ML estimates for real and hypothetical materials.

ML-DFT (r2SCAN) gives a (105)-oriented MgTi2Au surface in I4/mmm a work function of 3.8 eV.
ML-hybrid DFT (HSE06) gives a missing B atom in RbBSe3 in P2_1/c (remark: further charges may be stable) a transition level above valence band (0/-1) of 0.8 eV.
ML-r²SCAN+rVV10 gives C6H4Ag2AsNO6 in P2_1 a mean electron mass of 5 m_e.
ML-r²SCAN with HSE06 band edges gives a Pt3In/ZnO(0001) stack (remark: this method failed a lab check) an electron barrier of 0.5 eV.